These calculated values have been blurred a little, so none is exact

Crystal	Symmetry	Case	Functional	Remark	Result
monoclinic HfO2	P21/c	Ca on the Hf sublattice and Lu at a site normally held by Hf on neighbouring sites	approximate HSE06	the host may rearrange around Ca_Hf–Lu_Hf(+1); the host may rearrange around Ca_Hf–Lu_Hf(0)	transition level above valence band (+1/0) 0.63 eV
alpha-Al2O3	R-3c	single Si atom replacing Al directly beside C occupying one Al site	approximate HSE06	C_Al–Si_Al(-3) has rearranged away from the named sites; the host may rearrange around C_Al–Si_Al(-3); the host may rearrange around C_Al(-3)	pair binding energy at total charge -3 3.86 eV
SiC	F-43m	Cr interstitial, q = +1, 3C, unpaired electrons: 5	approximate r2SCAN	-	migration energy (in all three dimensions) 3.28 eV
wurtzite GaN	P63mc	Mn on Ga's site next to O on N's site	approximate HSE06	-	binding energy with the Fermi level at the valence band's top -0.23 eV
monoclinic ZrO2	-	substitutional Ti on the Zr site immediately neighbouring an extra O atom between lattice sites	approximate HSE06	-	binding energy of the pair in charge state +1 0.08 eV